ML estimates for materials that may not exist

With ML-r²SCAN, we obtain for a neutral O vacancy in SrC2O2N2 (Cc) (O-rich) a ΔE$_f$ of 4.37 eV. With ML-r²SCAN, we obtain for a neutral O-site vacancy (V$_{O}$) in InTaO$_4$ (No. 65) (μ_O at the O-rich limit) a ΔE$_f$ of 4.82 eV. Calculations on a neutral Rh-site vacancy (V$_{Rh}$) in BaRhSb (No. 198) (μ_Rh at the Rh-rich limit) with ML-r²SCAN yield a ΔE$_f$ of 1.08 eV. Calculations on a neutral Sr-site vacancy (V$_{Sr}$) in SrThO$_3$ (No. 62) (μ_Sr at the Sr-rich limit) with ML-r²SCAN yield a ΔE$_f$ of 8.92 eV. Calculations on a neutral O-site vacancy (V$_{O}$) in pyrochlore Bi$_2$Ru$_2$O$_7$ (μ_O at the O-rich limit) with ML-r²SCAN yield a ΔE$_f$ of 2.64 eV. Calculations on a neutral Se-site vacancy (V$_{Se}$) in Ba$_3$GeSe$_5$ (No. 140) (μ_Se at the Se-rich limit) with ML-r²SCAN yield a ΔE$_f$ of 1.54 eV. Calculations on a neutral Mg-site vacancy (V$_{Mg}$) in La$_4$Mg$_3$Ga (No. 123) (μ_Mg at the Mg-rich limit) with ML-r²SCAN yield a ΔE$_f$ of 1.09 eV. Calculations on a neutral La-site vacancy (V$_{La}$) in La$_2$WO$_6$ (No. 19) (μ_La at the La-rich limit) with ML-r²SCAN yield a ΔE$_f$ of 12.17 eV. With ML-r²SCAN, we obtain for a neutral Np-site vacancy (V$_{Np}$) in Na$_4$NpO$_4$(OH)$_3$·2H$_2$O (No. 2) (μ_Np at the Np-rich limit) a ΔE$_f$ of 13.50 eV. Calculations on a neutral Cu-site vacancy (V$_{Cu}$) in CuTaOTe (No. 194) (μ_Cu at the Cu-rich limit) with ML-r²SCAN yield a ΔE$_f$ of -0.67 eV. Calculations on a neutral O-site vacancy (V$_{O}$) in CuP$_3$O$_8$ (No. 12) (μ_O at the O-rich limit) with ML-r²SCAN yield a ΔE$_f$ of 2.99 eV. With ML-r²SCAN, we obtain for a neutral N vacancy in La2SnAsN2 (Cmcm) (N-rich) a ΔE$_f$ of 0.65 eV. Calculations on a neutral Mn-site vacancy (V$_{Mn}$) in MnSe$_2$ (No. 15) (μ_Mn at the Mn-rich limit) with ML-r²SCAN yield a ΔE$_f$ of 3.45 eV. Calculations on a neutral O-site vacancy (V$_{O}$) in ordered Zn$_{0.2}$Mg$_{0.8}$O (No. 164) (μ_O at the O-rich limit) with ML-r²SCAN yield a ΔE$_f$ of 6.01 eV. With ML-r²SCAN+U, we obtain for a neutral O-site vacancy (V$_{O}$) in KNiPaO$_4$ (No. 148) (μ_O at the O-rich limit) a ΔE$_f$ of 5.87 eV. With ML-r²SCAN, we obtain for a neutral Ga-site vacancy (V$_{Ga}$) in LiCd$_2$GaS$_4$ (No. 31) (μ_Ga at the Ga-rich limit) a ΔE$_f$ of 5.48 eV. With ML-r²SCAN, we obtain for a neutral Zr-site vacancy (V$_{Zr}$) in Zr$_3$Ni$_3$C (No. 227) (μ_Zr at the Zr-rich limit) a ΔE$_f$ of 3.40 eV. Calculations on a neutral Pt-site vacancy (V$_{Pt}$) in Co$_3$Pt$_7$ (No. 123) (μ_Pt at the Pt-rich limit) with ML-r²SCAN yield a ΔE$_f$ of 1.34 eV. Calculations on a neutral Se vacancy in AgCuAl2Se4 (I-42m) (Se-rich) with ML-r²SCAN yield a ΔE$_f$ of 2.72 eV. With ML-r²SCAN, we obtain for a neutral N-site vacancy (V$_{N}$) in PbHfN$_2$ (No. 166) (μ_N at the N-rich limit) a ΔE$_f$ of 2.04 eV. Calculations on a neutral Sc-site vacancy (V$_{Sc}$) in ScSb$_3$Se$_6$ (No. 11) (μ_Sc at the Sc-rich limit) with ML-r²SCAN+rVV10 yield a ΔE$_f$ of 5.48 eV. With ML-r²SCAN, we obtain for a neutral Sc vacancy in Sc2Co12P7 (P-6) (Sc-rich) a ΔE$_f$ of 3.65 eV. Calculations on a neutral La vacancy in La2Au3In2 (Cmcm) (La-rich) with ML-r²SCAN yield a ΔE$_f$ of 3.08 eV. Calculations on a neutral Ho vacancy in HoSnAs (I4/mmm) (Ho-rich) with ML-r²SCAN+rVV10 yield a ΔE$_f$ of 5.12 eV.